1. orthorhombic erbium nickel silicide (ErNi₅Si₃) (Pnma): ML-r²SCAN plasma energy ħω_p 2.66 eV